Estimates for ideal, clean interfaces

surrogate r²SCAN+rVV10 gives Pm-3n Nb3Te(111) on P63/mmc Co(0001) a work of separation of 3.5 J/m².

surrogate r²SCAN+rVV10 predicts that Pnma Sr3GeO(100) on Pm-3m SrZrO3(110) has a work of separation of 0.8 J/m².